| Compound | Space group | Method | vib. free energy (600 K) [meV per atom] |
|---|---|---|---|
| Tb3Ag3Sb4 | I-43d | ML-r2SCAN | -226 |
| BiGeO(PO4) | P21/c | ML-r2SCAN+U | -45 |
| ZnY2O4 | Pnma | ML-r2SCAN | -68 |
| Y4InC3 | P63/mmc | ML-r2SCAN | -111 |